Values estimated by a neural network for possibly hypothetical materials.

ML-r2SCAN, quasi-harmonic to first order gives LaFeAl2 (Cmcm) an αV/3 at 300 K (r2SCAN) of 11.6 ×10⁻⁶ K⁻¹.
ML-r2SCAN+U gives K₇MnV₃F₁₈ (Cmcm) an electron band mass of 29 m0.
ML-r2SCAN+rVV10 gives Ge3TeSe2 (Pnma) an electron band mass of 0.29 m0.
ML-r2SCAN+rVV10 with HSE06 band edges predicts that R3̄m Ge₄As₂Te₇(0001)/F4̄3m BeTe(110) has a valence-band offset (Ge₄As₂Te₇ minus BeTe) of 0.96 eV.
ML-r2SCAN predicts that Mn₅AuS₈ (F4̄3m) has a Drude plasma frequency of 2.01 eV.
ML-r2SCAN predicts that a dilute Ge solute in Mo (Im-3m) has a heat of solution ΔH_sol from the pure element of -0.04 eV.
ML-G0W0 with spin-orbit coupling predicts that TlYO₃ (P6₃cm) has a predicted bandgap of 2.45 eV.
ML-r2SCAN predicts that Zr2CoIr2RuAl2 (P-4m2) has a predicted bandgap of 0.00 eV.
ML-r2SCAN+rVV10 gives I4/mmm Bi2O2Se(103) on P-3m1 Ba3MgNb2O9(0001) (remark: this method failed a lab check) a work of separation per unit area of 1.15 J m-2.
ML-r2SCAN gives Mn-doped Ag at 700 K a Gibbs free energy of grain boundary segregation of -0.01 eV.
ML-r2SCAN predicts that Y₂Ga₂Ge₃ (C2/m) has a bulk elastic modulus of 74 GPa.
ML-r2SCAN gives Ba₄Ta₆O₁₉ (I23) a formation energy of -3.24 eV atom⁻¹.
ML-r2SCAN+rVV10 with HSE06 band edges gives I4̄2d CuBSe₂(110)/P4₂/mnm TiO₂(101) a valence-band offset (CuBSe₂ minus TiO₂) of 2.41 eV.
ML-r2SCAN gives the (001) surface of TaPO5 (C2/c) a surface energy of 1.03 J m-2.
ML-r2SCAN+rVV10 with HSE06 band edges gives K(110) on Y2O3(110) (bixbyite structure) an n-type barrier height of 1.37 eV.
ML-r2SCAN gives Ca-doped Pt at 650 K a Gibbs free energy of grain boundary segregation of -0.80 eV.
ML-DD-r2SCANH with spin-orbit coupling gives Sn4Ag5CuCd4In10S24 (P-1) a predicted bandgap of 1.35 eV.
ML-r2SCAN with HSE06's shift predicts that amorphous Al63Ca22Cr15 oxide (remark: a learned potential made the glass; this method failed a lab check) has a predicted Tauc gap energy ET of 4.12 eV.
ML-r2SCAN gives GeNbO4 (P1) a predicted bandgap of 1.85 eV.
ML-r2SCAN+rVV10 gives P63/mmc Sr(0001) on I4mm Pb2ZrTiO6(110) [perovskite (100)] (remark: this method failed a lab check) a work of separation per unit area of 1.93 J m-2.
ML-r2SCAN gives V2Ga5SiPd11Pt (P-62m) a Drude plasma frequency of 2.40 eV.
ML-r2SCAN+rVV10 gives a-Ag₂₀Ge₁₅Sb₆₅ (remark: a learned potential made the glass) a Young's modulus of elasticity of 40.4 GPa.
ML-HSE06 gives Hg₅In₂Se₈ (C2) a predicted bandgap of 0.77 eV.
ML-HSE06 gives La₂YB₃O₉ (C2/c) a predicted bandgap of 6.78 eV.